1. MnNiSnO5 (Pm, No. 6): ML-HSE electronic permittivity 5.2
2. Pb3CrLa2O9 (C2/m, No. 12): ML-r²SCAN+U and HSE06 electronic permittivity 5.1
3. RbErP4O12 (P2_1, No. 4): ML-r²SCAN electronic permittivity 2.5
4. Zn2MnO3 (Cm): ML-r²SCAN+U and HSE06 electronic permittivity 3.9
5. strontium metaphosphate (C222, No. 21): ML-HSE electronic permittivity 2.4
6. La2PH3 (P-3m1, No. 164): ML-r²SCAN electronic permittivity by r2SCAN 9
7. Pb2(BF4)F3 (P-1, No. 2): ML-r²SCAN and r²SCAN+rVV10 electronic permittivity 2.8
8. NaCa3V8Ge3O23 (P21/c): ML-r²SCAN+U and PBEsol+U electronic permittivity 7.7
9. RbNdO2 (R-3m, No. 166): ML-HSE electronic permittivity 3.4
10. AsPS4 (P42/nnm): ML-r²SCAN and r²SCAN+rVV10 electronic permittivity 5.2
11. BaCrGe2O6 (C2/c): ML-r²SCAN+U and HSE06 electronic permittivity 3.4
12. RbYSe2 (P6_3/mmc, No. 194): ML-HSE electronic permittivity 4.8
13. rubidium metavanadate (C2/c, No. 15): ML-r²SCAN electronic permittivity 2.8
14. HfTl2Ni2Te2O11 (Pm, No. 6): ML-B3LYP electronic permittivity 4.5
15. Ag6IrRu2Au3S12 (Pbam): ML-r²SCAN electronic permittivity 13
16. Cd2In2O5 (Pna2_1, No. 33): ML-HSE electronic permittivity 4.4
17. InGa3O6 (R3, No. 146): ML-r²SCAN electronic permittivity by r2SCAN 4.2
18. Ba3CdTi4O12 (I4mm, No. 107): ML-HSE electronic permittivity 5.1
19. Ag2ZrS3 (P31m, No. 157): ML-r²SCAN electronic permittivity by r2SCAN 9
20. Y3BeBS7 (P6_3, No. 173): ML-r²SCAN electronic permittivity 6.4
21. Ba2Hf3S8 (C2/m, No. 12): ML-r²SCAN electronic permittivity by r2SCAN 5.6
22. BaTiP2O8 (Cmcm): ML-HSE electronic permittivity 3.1
23. CaMgMn4I12 (P-1, No. 2): ML-HSE electronic permittivity 4.3
24. neodymium indium oxide (R3c, No. 161): ML-HSE06, on the structure from r²SCAN+rVV10 electronic permittivity in HSE06 4.2